Estimates, from a fitted model

Columns: ML-estimated band gap E_g [eV]; ML-estimated average atomic volume [Å^3]
Nd2TeSe2 = 1.75 30.0
K2PtEu4N4Cl2 = 1.04 21.1
Sr2V2.4P0.6Se5O18 = 2.58 14.16
BiSbO3 = 2.83 16.43
CaBiO2Br = 3.45 20.1
ScSnS3 = 1.47 22.7
Na2PdS2 = 1.45 20.0
Sr9Sb4S15 = 2.30 26.8
Cs2WO0.5Cl5.5 = 1.26 29.8
Cs0.95Rb0.05NiCl3 = 3.48 26.2
Zr0.34Si0.66O2 = 6.84 12.51
RbFeSi0.3Ti0.7O4 = 2.26 14.94
Na2Zn3Se4 = 2.84 23.0
Ba2ZnBr2O2 = 3.81 22.8
Y2Te3 = 1.15 33.5
LaCsSiS4 = 4.03 27.8
K2Cu2Se3O12 = 2.73 14.58
Al0.64In0.13Ga0.23N0.97O0.03 = 4.12 11.23
Sr2Tm2Cr4O11 = 2.57 11.34
VBi12O20 = 3.00 15.97
CeS3Ag4O7 = 2.74 14.98
KTaWS6 = 1.66 24.6
Zn2GeS2Se2 = 2.59 22.5
NdAgTeO = 2.11 21.2
SrNa2SnTe4 = 1.34 33.0
In(AsS2)2 = 2.12 23.7
MnAs0.25P0.75Se3 = 2.02 23.9
TbRh2I9 = 1.33 36.4
Mn2S2Pb7O7 = 1.71 20.0
CoAs3.94N0.06 = 0.30 17.49
Ga1.91Fe0.09O3 = 4.23 10.56
GeCo0.03Ni0.97W0.028O3 = 3.58 10.41